Q: What does ML-DFT (r2SCAN) give for Rb2AgScF6 (rubidium silver scandium fluoride) (Fm-3m)?
A: The single-crystal elastic constant C12 is 36 GPa.

Task: estimate the ML-r²SCAN+rVV10 result for Ca3Co2Sn6Te9 (calcium cobalt tin telluride) (Cmmm).
Answer: single-crystal elastic constant C12 20 GPa